Machine-learning estimates, not calculations

| Crystal | Symmetry | System | Theory | Remark | Result |
|---|---|---|---|---|---|
| monoclinic HfO2 | - | Mo on Hf's site next to W on Hf's site | ML-HSE06 | - | binding energy when E_F lies at the conduction band's bottom -0.42 eV |
| bixbyite In2O3 | - | nearest-neighbor pair of Ta on the In site and a Re_In substitution | estimated HSE06 | - | binding energy, neutral complex from neutral partners -0.11 eV |
| ZrSiO4 | I41/amd | Ba on Si's site next to Re on Si's site | surrogate HSE06 | - | pair binding energy (Ba_Si(0) + Re_Si(+3) → Ba_Si–Re_Si(+3)) 0.33 eV |
| β-Ga2O3 | C2/m | Mo on Ga's site next to interstitial vanadium (V, which isn't a vacancy) | ML-predicted HSE06 hybrid DFT | - | binding energy (positive if they attract) (Mo_Ga(0) + vanadium_i(+2) → Mo_Ga–vanadium_i(+2)) 0.3 eV |
| zinc-blende InP | - | F_i defect and Lu at a site normally held by In on neighbouring sites | ML-predicted HSE06 | - | binding energy with the Fermi level at mid-gap 0.38 eV |
| TiC | Fm-3m | Y(Ti) diffusing via V(Ti), rock-salt | ML-estimated r2SCAN | - | long-range migration barrier 4.93 eV |
| GaAs | - | N dopant on an As site complexed with a vanadium interstitial defect | estimated HSE06 hybrid DFT | - | complex binding energy for (N_As–vanadium_i)^+ from N_As^0 + vanadium_i^+ (positive if bound) 0.35 eV |
| rhombohedral LaAlO3 | R-3c | complex of substitutional Na on the Al site and substitutional Na on the Al site at nearest-neighbour separation | ML-predicted HSE06 | shallow levels aren't counted | ε(-2/-4) − E_V 1.48 eV |
| crystalline InGaZnO4, with Ga and Zn ordered in rows | - | Mn_Ga substitutional defect adjacent to the Ti-on-Zn substitution | ML-estimated HSE06 | shallow levels aren't counted | thermodynamic charge transition level (+3/+2) from the valence band 0.46 eV |
| BAs | - | La substituting B and migrating via a B vacancy in charge state +3, zinc-blende | estimated r2SCAN | - | diffusion barrier 4.01 eV |
| rutile GeO2 | P42/mnm | Se on O's site next to Y on Ge's site | estimated HSE06 | - | binding energy (positive if they attract) (Fermi level at mid-gap) -0.01 eV |
| 4H-SiC | P63mc | one Be atom in place of a host Si atom directly beside the Cr_Si substitutional defect | ML-estimated HSE06 | - | fixed-charge binding energy (q = -2) 0.25 eV |